{"compound": "La2AgS4", "space_group": "P21/c", "method": "ML-DFT-r2SCAN", "G-modulus [GPa]": 24.6}